Values estimated by a neural network:

barium strontium zinc oxide (BaSrZnO4) (space group P2_1/m) / ML-HSE / estimated band gap 3.7 eV
strontium lead osmium oxide (SrPb2OsO6) (space group P-6m2) / ML-HSE / estimated band gap 1.2 eV